Machine-learning estimates, not calculations

θ-Al2O3 in C2/m, C on O's site next to Ga on Al's site | ML-predicted HSE06 (remark: shallow levels aren't counted) | acceptor ionization energy (0/−) 3.53 eV